Slide 4: Rb$_2$BeBr$_4$ at a glance
ML-estimated static permittivity: 5.1
fwiw the ML-estimated static dielectric constant of Pr6Ag4O11 is 17
Quick answer: LiScF$_4$ (P3$_1$) has a room-temperature ML-estimated static relative permittivity of 7.3.
Sr$_2$MgTi$_3$Si$_2$O$_{13}$; ML-estimated static dielectric constant; 39.4
For FeHfO$_3$: ML-estimated static dielectric constant ≈ 23
Panel (b): NaH4S2Cl, room-temperature ML-estimated ε_0 9.
- KEr(CO$_3$)$_2$ (space group C2/c): ML-estimated zero-frequency dielectric constant ~ 8.0